Learned estimates of DFT results for known or invented materials (not simulated directly):

When SmV3O9 (C2221) is calculated with ML-r2SCAN, the αh is 6.6. When SrPdCl6 (P-31c) is calculated with ML-r²SCAN+rVV10, the hole effective mass mh* in the (001) plane is 6.7 m0.